Estimated by a model fitted to DFT

monoclinic ZrO2 [P21/c], Ta_Zr-Ti_Zr pair by ML-HSE06 (remark: shallow levels aren't counted) => transition level above valence band (-1/-2) 5.14 eV
β-Ga2O3, one N atom in an interstitial position adjacent to one Fe atom in place of a host Ga atom by ML-estimated HSE06 (remark: shallow levels aren't counted) => position of the +1/0 level above the VBM 2.18 eV
HfSiO4 [I41/amd], Ga_O-Sn_Si pair by ML-estimated HSE06 => charge-conserving binding energy for Ga_O(+1) + Sn_Si(0) → Ga_O–Sn_Si(+1) 1.19 eV
TiO2 [P42/mnm], interstitial Cr diffusion, rutile, charge +6 by ML-estimated r2SCAN => activation energy for migration 0.89 eV
zinc-blende gallium phosphide, diffusion of interstitial vanadium, 1+ charge state by ML-predicted r2SCAN => migration barrier 1.07 eV
monoclinic HfO2, Mn substituting for Hf directly beside Mo at a site normally held by Hf by surrogate HSE06 => stabilization energy of the pair in Mn_Hf(+2) + Mo_Hf(+2) → Mn_Hf–Mo_Hf(+4) -0.76 eV
4H-SiC [P63mc], Ga_C-V_Si pair by ML-estimated HSE06 (remark: shallow levels aren't counted) => ε(-1/-2) above the valence band maximum 2.27 eV
crystalline InGaZnO4, with Ga and Zn ordered in rows, 1NN complex of a single Ti atom replacing Zn with the Ga monovacancy by surrogate HSE06 => binding energy (positive if they attract) (between neutral defects) 4.57 eV
α-Al2O3, nearest-neighbor pair of Zn on the Al site and Be replacing an Al atom by ML-HSE06 (remark: shallow levels aren't counted) => transition level above valence band (0/-1) 1.31 eV
zircon, ZrSiO4, nearest-neighbor pair of Re in place of one Zr atom and Mo replacing a Zr atom by estimated HSE06 => neutral binding energy 0.28 eV
HfZrO4 [Pc], N on O's site next to interstitial Cr, an ordered alloy by estimated HSE06 => binding energy (positive if they attract) (N_O(+3) + Cr_i(+4) → N_O–Cr_i(+7)) -1.02 eV
wurtzite GaN [P63mc], Y at a site normally held by Ga adjacent to one F atom in an interstitial position by estimated HSE06 => binding energy with pair and constituents neutral 0.71 eV
LaAlO3, interstitial Ag atoms with charge 0, rhombohedral by ML-r2SCAN => migration enthalpy 1.08 eV
MoS2 [P63/mmc], interstitial Ni atom with charge +1, bulk 2H by estimated r2SCAN => migration barrier 0.74 eV
bixbyite Y2O3, interstitial O and the Se_O substitutional defect side by side by ML-estimated HSE06 => neutral complex dissociation energy 1.67 eV
ZB InP, complex of one Fe atom in place of a host In atom and substitutional Ge on the In site at nearest-neighbour separation by surrogate HSE06 (remark: shallow levels aren't counted) => location of ε(+1/0) above the valence band edge 0.42 eV
β-Si3N4, Ag substituting for Si and the Si_N substitutional defect side by side by ML-estimated HSE06 => E_B (neutral) 7.43 eV
zinc-blende AlAs, -2 state of vacancy-mediated P_As (V_As partner) by surrogate r2SCAN => hopping barrier for long-range diffusion 2.59 eV
rutile SnO2, single Cl atom replacing O directly beside substitutional Zr on the Sn site by ML-predicted HSE06 (remark: shallow levels aren't counted) => transition level above valence band (+3/+1) 0.17 eV
quartz (SiO2) [P3221], C on O's site next to Nb on Si's site by ML-predicted HSE06 (remark: shallow levels aren't counted) => transition level above valence band (+3/+2) 1.15 eV
zinc-blende GaSb, Te on Sb's site next to interstitial Mn by ML-HSE06 (remark: shallow levels aren't counted) => distance of the +2/+1 level below the conduction band 0.51 eV
MgO [Fm-3m], Y at a Mg site beside substitutional Cl on the O sublattice by ML-estimated HSE06 => stabilization energy of the pair in Cl_O(+1) + Y_Mg(0) + e⁻ → Cl_O–Y_Mg(0) 0.42 eV
BAs [F-43m], Mn interstitial carrying total charge -1, zinc-blende by surrogate HSE06 => migration barrier 1.94 eV
zincite (ZnO), single C atom replacing O as a nearest neighbour of the Ge_Zn substitutional defect by ML-estimated HSE06 => stabilization energy of the pair in C_O(-1) + Ge_Zn(+1) → C_O–Ge_Zn(0) 2.11 eV